Learned estimates of DFT results (not calculations)

ML-HSE predicts that Sb incorporated on the Ge sublattice (SbGe) in Sr<sub>7</sub>GeN<sub>6</sub> (Pbcn, no. 60) (remark: further charges may be stable) has a (+/0) level relative to the valence band maximum of 2.21 eV.
ML-r2SCAN+rVV10 with HSE06 band edges predicts that monolayer PdS2 on TaC(100) (remark: this method failed a lab check) has a Φ<sub>Bn</sub> of 0.62 eV.